Estimates, from a fitted model

Columns: ML-estimated band gap [eV]; ML-estimated high-frequency relative permittivity; ML-estimated linear coefficient of thermal expansion [10⁻⁶/K]; ML-estimated energy of formation [eV per atom]; ML-estimated elastic modulus E [GPa]
Sm7CsTe11: 0.86, 9.0, 15.3, -1.6, 51
Ag2CdSnSe4: 1.05, 7.9, 4.4, -0.38, 36.2
Na2Hg(SnSe3)2: 1.97, 6.0, 15.8, -0.62, 24.6
CuIn0.8Ga0.2Se2: 1.10, 8.1, 8.8, -0.53, 62
CaMo2O6: 1.43, 4.76, 10.2, -2.4, 115
Cs3Bi0.98Sb1.02Cl9: 2.81, 3.65, 33.2, -1.6, 19.8
B5Sn3O: 1.24, 9.7, 9.2, -0.29, 182
Ti4N2O5IBr: 1.82, 5.7, 11.3, -2.4, 88
HfSnS4: 1.85, 6.8, 10.6, -1.1, 57
Sb2Te1.96SO0.04: 0.47, 30.4, 17.1, -0.18, 47.1
NaTiInTe4: 0.72, 8.8, 18.8, -0.69, 21.6
MgFePd2O6: 1.30, 7.5, 9.0, -1.4, 182
NiO0.98F0.02: 3.86, 5.2, 11.2, -1.3, 228
orthorhombic Bi0.35Sb1.65Se2.73S0.27 (Pnma): 1.03, 16.0, 17.8, -0.26, 37.6
orthorhombic Li3Bi6S10Br (Pnma): 1.05, 10.3, 19.4, -0.63, 49.4
Cr0.06Na0.94GaO2: 3.65, 2.76, 11.8, -2.2, 83
P4/nmm SrCuSe0.99S0.01F: 2.79, 5.1, 17.4, -2.2, 80
CsPb0.1Sn0.9I3: 1.27, 7.1, 30.2, -1.0, 19.4
Te0.9Li0.1Cl2: 2.20, 4.85, 30.0, -0.64, 18.7
TlSbPbO1.4Se1.6: 1.20, 11.2, 18.1, -0.74, 39.7
Sr3Ca2Cl2O4: 5.71, 3.25, 15.9, -3.1, 95
CaPt(AsO4)2: 2.47, 3.82, 9.2, -1.6, 101
Na2Mg3Sn2S8: 2.71, 4.67, 15.4, -1.2, 53
Gd2Sn3CuO10: 2.93, 4.19, 7.6, -2.4, 185